Estimates for ideal, clean interfaces

Zr(0001)/α-silicon nitride-type Si3N4(10−10) was studied in ML-r2SCAN+rVV10 (remark: this method failed its lab check), where its separation work equals 3.57 J m⁻².
P63/mmc Re(10-10) on Pbam Y4C5(010) was studied in ML-r2SCAN+rVV10, where its ideal work of separation (W_sep) equals 3.96 J m⁻².